A fitted model's guesses (not first-principles results).

formula, symmetry, theory, V/N [Å3/atom]
CeScGe, I4/mmm, ML-r²SCAN, 25